{"compound": "InHf3N5", "space_group": "P-1", "system": "O substitutional on N (O_N), in the growth that favours it most", "method": "ML-r²SCAN with HSE06 band edges", "remark": "further charges may be stable", "defect formation energy with EF halfway between the VBM and CBM [eV]": -0.07}
{"compound": "ordered CdTe0.75Se0.25", "space_group": "R3m", "system": "N substitutional on Te (N_Te), in the growth that favours it most", "method": "ML-r²SCAN+rVV10 with HSE06 band edges", "remark": "further charges may be stable", "defect formation energy with EF halfway between the VBM and CBM [eV]": 2.73}
{"compound": "Sc2GaN3", "space_group": "P-3m1", "system": "Ga interstitial (Ga_i), in the growth that favours it most", "method": "ML-r²SCAN with HSE06 band edges", "remark": "further charges may be stable", "defect formation energy with EF halfway between the VBM and CBM [eV]": 3.78}
{"compound": "BiPS4 (bismuth thiophosphate)", "space_group": "Ibca", "system": "Fe substitutional on Bi (Fe_Bi), in the growth that favours it most", "method": "ML-r²SCAN+rVV10 with HSE06 band edges", "remark": "further charges may be stable", "defect formation energy with EF halfway between the VBM and CBM [eV]": 1.03}